Machine-learning estimates, not calculations

Task: estimate the ML-predicted r2SCAN+rVV10 result for KLaS₂(10-11) covered by TaAs(001) (remark: this method failed a lab check: work of separation).
Answer: W_sep 1.34 J/m²

Task: estimate the ML-predicted r2SCAN+rVV10 result for Fe₃O₄(100) covered by Au(100).
Answer: W_sep 1.85 J/m²

Task: estimate the ML-predicted r2SCAN+rVV10 result for Hf₂S(10-10) covered by Ga(111).
Answer: W_sep 2.19 J/m²

Q: What does ML-predicted r2SCAN+rVV10 give for Na₄OI₂(001) covered by Pt(111) (remark: this method failed a lab check: work of separation)?
A: The W_sep is 0.7 J/m².

Task: estimate the ML-predicted r2SCAN+rVV10 result for CuGaO₂(01-12) covered by ZrRu(100) (remark: this method failed a lab check: work of separation).
Answer: W_sep 2.77 J/m²

Q: What does ML-predicted r2SCAN+rVV10 give for an Al(111) coating on B-ended ReB₂(0001) (remark: this method has passed no lab check, and failed one on pairs that react)?
A: The W_sep is 1.96 J/m².

Q: What does ML-predicted r2SCAN+rVV10 give for P-62m Pd2Si(11-21) on Pnnm CrB4(001)?
A: The W_sep is 3.23 J/m².

Q: What does ML-predicted r2SCAN+rVV10 give for TiSe₂(0001) covered by TiTc(100)?
A: The W_sep is 2.21 J/m².

Q: What does ML-predicted r2SCAN+rVV10 give for CuAu₃(100) covered by Nb₂AlC(0001)?
A: The W_sep is 4.28 J/m².

Q: What does ML-predicted r2SCAN+rVV10 give for an Ir(001) coating on MoO₃(100) (remark: this method failed a lab check: a work of adhesion's change between two substrates)?
A: The W_sep is 1.18 J/m².

Q: What does ML-predicted r2SCAN+rVV10 give for CaZn₂As₂(0001) covered by ZrB₂(11-20) (remark: this method failed a lab check: work of separation)?
A: The W_sep is 2.2 J/m².

Q: What does ML-predicted r2SCAN+rVV10 give for Pb₂ZrTiO₆(110) [perovskite (100)] covered by PtGe₂(010) (remark: this method failed a lab check: work of separation)?
A: The W_sep is 1.2 J/m².